Approximate values from a learned model for materials that may not exist.

At the ML-r²SCAN+rVV10 level, Sc8CdMg3Se16 (space group P-4m2, no. 115) shows a modulus of elasticity in shear of 23.3 GPa.
At the ML-DFT (r2SCAN) level, the (100) face of Ga2GdLaBa2O8 (space group P21, no. 4) shows a γ_surf of 0.98 J m-2.
According to ML-DFT (r2SCAN), Sn2V2NpNa9Sb4S18 (space group C2/m, no. 12) has a directionally averaged lattice thermal conductivity κ_l at room temperature for a monoisotopic composition (Peierls–Boltzmann equation, r2SCAN) of 0.97 W/(m K).
According to ML-DFT (r2SCAN), Ba3Pb2B3O9Br (space group C2221, no. 20) has a ΔH_f of -2.60 eV per atom.
At the ML-DFT (r2SCAN) level, IrLaCaO6 (space group P-31c, no. 163) shows a modulus of elasticity in shear of 39.8 GPa.
According to ML-DFT (r2SCAN), amorphous Zr74Co9Mo9Al8 (remark: a learned potential made the glass) has a ΔE_f of 0.00 eV per atom.
According to ML-r²SCAN+rVV10 with HSE06 band edges, the cubic TiRe(110)/monoclinic zirconia(110) interface (remark: this method failed a lab check) has a Schottky barrier height for electrons of 1.23 eV.
At the ML-HSE06 + SOC level, an InSb0.0625As0.9375/In0.75Al0.25As0.5Sb0.5 heterostructure, pseudomorphic on InAs(110) (remark: this method failed a lab check) shows a conduction-band edge of In0.75Al0.25As0.5Sb0.5 above that of InAs0.9375Sb0.0625 of 0.64 eV.
According to ML-r²SCAN+rVV10 with HSE06 band edges, Pm-3m TbHg(100) on P63/mmc ScAl3C3(0001) (remark: this method failed a lab check; 4f levels left out) has a Schottky barrier height for electrons of 0.30 eV.
According to ML-DFT (r2SCAN), an amorphous SiO2–HfO2 dielectric stack whose La–Rb–O interlayer contains 3.6×10¹⁴ cations per square centimetre (50% La and 50% Rb) (remark: a learned potential made the glass; this method failed a lab check; the HfO2 is largely crystalline) has a threshold voltage shift of -1.364 V.
According to ML-r²SCAN+rVV10, the (321) surface of SrTe (space group Pm-3m) (from the bulk band edges) has an ionization energy of 3.92 eV.
At the ML-DFT (r2SCAN) level, Mg3Ir on amorphous ZrO2 with 7 O/nm² between them (remark: a learned potential made the glass; this method failed a lab check) shows an effective metal work function of 3.65 eV.
At the ML-DFT (r2SCAN) level, Co7Ta2 (space group Fmmm, no. 69) shows a bulk modulus B of 216 GPa.
According to ML-DFT (r2SCAN), the (10-1) surface of MgGaO(PO4) (space group C2/c) has a γ_surf of 0.90 J m-2.
According to an ML model of the study of adsorption in HSE06+D4 (starting from r²SCAN's structures), the (110) face of Zr5Si2As2 (space group Cmce, no. 64) has a HSE06-D4 adsorption energy of OH of -2.34 eV.
According to ML-r²SCAN+rVV10, the (110) face of CdY2S4 (space group Fd-3m, no. 227) has a γ_surf of 0.95 J m-2.